Surrogate-model predictions

1. tetragonal W2B(211)/tetragonal Pt2Si(100) interface: ML-estimated r2SCAN+rVV10 ideal work of separation (W_sep) 4.04 J/m2
2. hexagonal Zr5Ge3(0001)/face-centered cubic Rh(100) interface: ML-estimated r2SCAN+rVV10 ideal work of separation (W_sep) 4.48 J/m2
3. cubic YPd3(100)/cubic SrTl(111) interface: ML-estimated r2SCAN+rVV10 ideal work of separation (W_sep) 2.52 J/m2
4. monoclinic HgCdO2(100)/orthorhombic KCuO2(110) interface: ML-estimated r2SCAN+rVV10 ideal work of separation (W_sep) 0.47 J/m2
5. Fm-3m ScB12(110) on I-42m Zr3GeO8(001): ML-estimated r2SCAN+rVV10 (remark: this method failed a lab check: work of separation) ideal work of separation (W_sep) 2.58 J/m2
6. cubic NaBr(100)/tetragonal ZnF2(100) interface: ML-estimated r2SCAN+rVV10 ideal work of separation (W_sep) 0.38 J/m2
7. cubic YZn(111)/bcc Cs(111) interface: ML-estimated r2SCAN+rVV10 ideal work of separation (W_sep) 0.77 J/m2
8. orthorhombic Pd2B(110)/body-centered cubic W(110) interface: ML-estimated r2SCAN+rVV10 ideal work of separation (W_sep) 3.75 J/m2
9. monoclinic SrNb2O6(010)/monoclinic Cu2SiSe3(010) interface: ML-estimated r2SCAN+rVV10 ideal work of separation (W_sep) 0.78 J/m2
10. film of Co(0001) on Mo-terminated Mo2B(001): ML-estimated r2SCAN+rVV10 (remark: this method has passed no lab check, and failed one on pairs that react) separation work 4.96 J/m2
11. cubic MgPd(110)/bcc Cs(100) interface: ML-estimated r2SCAN+rVV10 ideal work of separation (W_sep) 0.79 J/m2
12. Fd-3m ZrMo2(111) on Ibam V6Si5(110): ML-estimated r2SCAN+rVV10 ideal work of separation (W_sep) 5.11 J/m2